ML-r2SCAN with HSE06's shift gives glassy As$_{19}$Ge$_{50}$Se$_{31}$ (remark: a learned potential made the glass; this method failed a lab check) an estimated E$_{Tauc}$ of 0.59 eV.